compound & theory & remark & valence offset (film less substrate) [eV] \\
\hline
trigonal SiO$_2$(10$\bar{1}$0)/tetragonal BaTe$_2$(112) & ML-r2SCAN+rVV10 with HSE06 band edges & - & -4.39 \\
rhombohedral Bi$_2$Te$_3$(0001)/cubic Ar(110) & ML-r2SCAN+rVV10 with HSE06 band edges & - & 5.65 \\
cubic CsCl(110)/trigonal MgI$_2$(0001) & ML-r2SCAN+rVV10 with HSE06 band edges & - & 0.13 \\
zinc-blende ZnTe(110)/cubic Ge(110), coincidence cell 2 & ML-r2SCAN+rVV10 with HSE06 band edges & - & -0.96 \\
hexagonal KSnAs(10$\bar{1}$0)/rhombohedral RbDyO$_2$(10$\bar{1}$4) & ML-r2SCAN+rVV10 with HSE06 band edges & 4f levels left out & 2.95 \\
4H SiC(11-20) on R-3m NaN3(01-12) & ML-r2SCAN+rVV10 with HSE06 band edges & - & 2.01 \\
rhombohedral PrAlO$_3$(11$\bar{2}$0)/cubic BaSnO$_3$(110), coincidence cell 2 & ML-r2SCAN+rVV10 with HSE06 band edges & 4f levels left out & 0.37 \\
hexagonal perovskite Ba$_5$Ta$_4$O$_{15}$(0001)/tetragonal CuAlS$_2$(110) & ML-r2SCAN+rVV10 with HSE06 band edges & - & -1.06 \\
Fm-3m PbF2(111) on R-3 ScCl3(0001) & ML-r2SCAN+rVV10 with HSE06 band edges & - & 1.46 \\
rhombohedral GeSb$_2$Te$_4$(0001)/monoclinic Ba$_2$Bi$_2$O$_5$(100) & ML-r2SCAN+rVV10 with HSE06 band edges & - & 1.48 \\
orthorhombic P(010)/hexagonal MoS$_2$(0001) & ML-r2SCAN+rVV10 with HSE06 band edges & - & 0.95 \\
trigonal SiO$_2$(10$\bar{1}$0)/trigonal GaAsO$_4$(0001) & ML-r2SCAN+rVV10 with HSE06 band edges & - & 0.10 \\
P4mm PbTiO3(100) on Cm ScAl3N4(010) [wurtzite (11-20)] & ML-r2SCAN+rVV10 with HSE06 band edges & - & -0.10 \\
Pm-3m BaZrO3(100) on I4/mmm Ba2SnO4(001) & ML-r2SCAN+rVV10 with HSE06 band edges & - & 0.05 \\
hexagonal MoS2(0001) on Cs2PtCl6(111) & ML-r2SCAN+rVV10 with HSE06 band edges & - & 1.85 \\
rhombohedral Bi$_2$Te$_3$(0001)/orthorhombic FeSe$_2$(010) & ML-r2SCAN+rVV10 with HSE06 band edges & - & -0.12 \\
tetragonal ThOS(001)/cubic InP(110) & ML-r2SCAN+rVV10 with HSE06 band edges & - & -1.20 \\
tetragonal Ca$_4$Sb$_2$O(001)/α-Mg$_3$Sb$_2$(10$\bar{1}$1) & ML-r2SCAN+rVV10 with HSE06 band edges & - & -0.34 \\
rhombohedral BiFeO$_3$(11$\bar{2}$0)/PbFCl-type LaSF(001) & ML-r2SCAN+rVV10 with HSE06 band edges & - & -0.48 \\
Pmc21 AlGaN2(010) [wurtzite (10-10)] on Immm CsS(011) & ML-r2SCAN+rVV10 with HSE06 band edges & - & -1.49 \\
cubic NaCl(100)/monoclinic TaON(100) & ML-r2SCAN+rVV10 with HSE06 band edges & - & -1.08 \\
trigonal CaO$_2$H$_2$(0001)/hexagonal GaS(0001) & ML-r2SCAN+rVV10 with HSE06 band edges & - & 0.15 \\
cubic CdF$_2$(110)/zinc-blende ZnTe(100) & ML-r2SCAN+rVV10 with HSE06 band edges & - & -4.63 \\
tetragonal ZrO$_2$(001)/tetragonal Pb$_2$ZrTiO$_6$(100) [perovskite (110)] & ML-r2SCAN+rVV10 with HSE06 band edges & - & -1.26 \\